Moreover, HBaN has an ML-estimated enthalpy of formation ΔH_f of -0.59 eV atom⁻¹.